Surrogate-model predictions

compound  symmetry  system  theory  result
monoclinic ZrO$_{2}$  No. 14  Ba-on-Zr substitution next to a C-on-Zr substitution ($\mathrm{Ba_{Zr}}$–$\mathrm{C_{Zr}}$)  ML-predicted HSE  binding energy (positive if they attract) (Ba_Zr(0) + C_Zr(0) → Ba_Zr–C_Zr(0)) 2.19 eV
gallium nitride (GaN)  -  N vacancy next to an interstitial F atom ($\mathrm{V_{N}}$–$\mathrm{F_{i}}$)  ML-predicted HSE  binding energy (positive if they attract) (between neutral defects) 4.13 eV
bixbyite In$_{2}$O$_{3}$  -  Mn-on-In substitution next to a Si-on-In substitution ($\mathrm{Mn_{In}}$–$\mathrm{Si_{In}}$)  surrogate HSE  binding energy (positive if they attract) (Mn_In(+1) + Si_In(+1) → Mn_In–Si_In(+2)) 0.01 eV
Si  -  substitutional vanadium atom next to an interstitial F atom  ML-HSE  binding energy (positive if they attract) (vanadium_Si(+1) + F_i(+1) → vanadium_Si–F_i(+2)) 0.31 eV